These calculated values have been blurred a little, so none is exact

[approximate HSE06] hexagonal GaN, B on Ga's site next to interstitial F (remark: B_Ga–F_i(+1) can rearrange into a lower defect; B_Ga–F_i can rearrange into a lower defect; the host may rearrange around B_Ga–F_i(+1); F_i can rearrange into a lower defect): fixed-charge binding energy for B_Ga(0) + F_i(+1) → B_Ga–F_i(+1) = 1.45 eV
[approximate HSE06] HfO2 [Pca21], 1NN complex of Si occupying one Hf site with one N atom in place of a host O atom (remark: N_O–Si_Hf(+4) has rearranged away from the named sites): location of ε(+4/+3) above the valence band edge = 1.2 eV
[approximate HSE06] beta-Ga2O3 [C2/m], substitutional fluorine on the oxygen sublattice next to magnesium on the gallium site: binding energy, neutral complex from neutral partners = 3.82 eV
[approximate r2SCAN] Al2O3 [R-3c], migration of interstitial Si, corundum, charge 0: kinetic barrier to long-range diffusion (within the (0 0 1) plane) = 2.24 eV
[approximate HSE06] 3C-SiC [F-43m], vacancy on the C sublattice adjacent to one N atom in place of a host C atom: (+1/0) level measured from the valence band maximum = 1.61 eV
[approximate HSE06] hexagonal La2O3, extra, interstitial oxygen atom: ε(0/-2) above the valence band maximum = 2.22 eV
[approximate HSE06] bulk hexagonal BN, P(N) diffusing via V(N) in the +1 charge state: energy barrier for diffusion (excluding formation) (within the (0 0 1) plane) = 5.25 eV
[approximate HSE06] wurtzite AlN, single Zr atom replacing Al in the first coordination shell of the N vacancy: energy released by the reaction Zr_Al(+1) + v_N(+2) → Zr_Al–v_N(+3) = -0.41 eV
[approximate HSE06] diamond cubic Si [Fd-3m], Sn on Si's site next to interstitial Ni (remark: Sn_Si–Ni_i(0) is lower with its parts further apart): binding energy (attraction positive) for Sn_Si(0) + Ni_i(0) → Sn_Si–Ni_i(0) = 0.03 eV
[approximate r2SCAN] ZnO, Si_int with charge +4, wurtzite: migration barrier (within the (0 0 1) plane) = 2.71 eV
[approximate HSE06] zinc-blende GaAs [F-43m], complex of a Te atom occupying an As site and Te in place of one As atom: binding energy (positive if they attract) (between neutral defects) = 0.15 eV
[approximate HSE06] In2O3 [Ia-3], F hopping via vacancies, bixbyite, on O's site, paired with a vacancy of O, charge +3 (remark: The guest and the vacancy have formal charges of one sign, so they may repel, and be kept together only by the definition): long-range migration barrier (in all three dimensions) = 0.96 eV